# A fitted model's guesses for known or invented materials (not calculations)

When melt-quenched amorphous Al<sub>16.4</sub>Ti<sub>8.6</sub>B<sub>6.7</sub>Si<sub>5.6</sub>O<sub>62.8</sub> is calculated with ML-r²SCAN with HSE06's shift (remark: a learned potential made the glass; this method failed a lab check), the predicted Tauc band gap is 4.41 eV. When tetragonal Sc<sub>5</sub>IrZn<sub>4</sub>(110) surface [P4/mmm, tetragonal] is calculated with ML-r2SCAN, the E<sub>surf</sub> is 1.48 J/m². When triclinic Ag<sub>2</sub>NbCO<sub>2</sub>F<sub>6</sub> [P-1, triclinic] is calculated with ML-HSEsol, the ΔH<sub>f</sub> is -2.14 eV atom⁻¹. When melt-quenched amorphous GeAsSbTeSe (atomic ratio Ge:As:Sb:Te:Se = 23:35:9:28:5) is calculated with an ML model of a learned potential, the dens. is 5.17 g/cm3.